crystal & space group & method & result \\
\hline
YTa$_{2}$Cu$_{2}$ & No. 139 & ML-r2SCAN meta-GGA & plasma frequency 4.4 eV \\
Ta$_{2}$AlFePd$_{3}$Ru$_{3}$Pt$_{2}$ & No. 6 & ML-r2SCAN meta-GGA & plasma frequency 2.7 eV \\
La$_{3}$Nb$_{7}$Zn$_{2}$ & No. 166 & ML-r2SCAN meta-GGA & plasma frequency 3.2 eV \\
Cu$_{8}$AuBi$_{2}$ & No. 71 & ML-r2SCAN meta-GGA & plasma frequency 5.2 eV \\
CoGa$_{5}$Al$_{4}$ & No. 12 & ML-r2SCAN meta-GGA & plasma frequency 5.0 eV \\
Sc$_{3}$MgNi$_{8}$ & No. 160 & ML-r2SCAN meta-GGA & plasma frequency 3.1 eV \\
InTaPd2 & P4/mmm & ML-r2SCAN meta-GGA & plasma frequency 5.9 eV \\
Au2WGa2 & C2/m & ML-r2SCAN meta-GGA & plasma frequency 4.4 eV \\
Ca$_{5}$Y$_{4}$Mn$_{2}$Ge$_{3}$C$_{6}$ & No. 44 & ML-r2SCAN meta-GGA & plasma frequency 1.8 eV \\
Sr$_{5}$Au$_{4}$ & No. 14 & ML-r2SCAN meta-GGA & plasma frequency 2.3 eV \\
Sr$_{8}$Ga$_{6}$CuAg & No. 12 & ML-r2SCAN meta-GGA & plasma frequency 2.2 eV \\
NiPtAl & No. 70 & ML-r2SCAN meta-GGA & plasma frequency 3.7 eV \\
As$_{3}$Se$_{2}$ & No. 12 & ML-r2SCAN meta-GGA & plasma frequency 2.1 eV \\
MnW6Mo5 & Immm & ML-r2SCAN meta-GGA & plasma frequency 4.8 eV \\
Sr$_{2}$Ir$_{2}$Pt$_{3}$Sn & No. 140 & ML-r2SCAN meta-GGA & plasma frequency 2.6 eV \\
YMg$_{7}$Ag$_{5}$ & No. 44 & ML-r2SCAN meta-GGA & plasma frequency 4.5 eV \\
Nd2Bi & I4/mmm & ML-r2SCAN meta-GGA & plasma frequency 2.9 eV \\
BaLaNi2Ge4 & Amm2 & ML-r2SCAN meta-GGA & plasma frequency 3.9 eV \\
GaTi17O36 & Cmmm & ML-r2SCAN meta-GGA & plasma frequency 0.9 eV \\
Sr2RhC & P4/mmm & ML-r2SCAN+rVV10 & plasma frequency 4.2 eV \\
Ca3La3Pt2 & I41md & ML-r2SCAN+rVV10 & plasma frequency 1.9 eV \\
RuBe$_{2}$Al$_{4}$ & No. 65 & ML-r2SCAN meta-GGA & plasma energy in r2SCAN 4.1 eV \\
PtGe$_{2}$S$_{2}$ & No. 148 & ML-r2SCAN+rVV10 & plasma frequency 1.2 eV \\
InTi$_{3}$N$_{5}$ & No. 194 & ML-r2SCAN meta-GGA & plasma frequency 1.8 eV \\
YOs$_{2}$SiC & No. 63 & an ML model of the bands' velocities (r2SCAN, with PBEsol's spin-orbit correction) & plasma energy in r2SCAN 3.3 eV \\
Mg$_{2}$Ni$_{9}$Ge$_{8}$ & No. 191 & ML-r2SCAN meta-GGA & plasma frequency 3.8 eV \\
Sc$_{3}$Si & No. 139 & ML-r2SCAN meta-GGA & plasma frequency 2.7 eV \\
Er$_{2}$CuAl & No. 25 & ML-r2SCAN meta-GGA & plasma frequency 3.6 eV \\
TiW2Mn & P4/nmm & ML-r2SCAN meta-GGA & plasma frequency 4.5 eV \\
Fe$_{2}$Ni$_{9}$Ge$_{3}$Ru & No. 15 & ML-r2SCAN meta-GGA & plasma frequency 2.8 eV \\
Sc3Ir2Ge4 & Pnma & ML-r2SCAN meta-GGA & plasma frequency 2.1 eV \\
Ti$_{6}$CuGa & No. 187 & ML-r2SCAN meta-GGA & plasma frequency 1.9 eV \\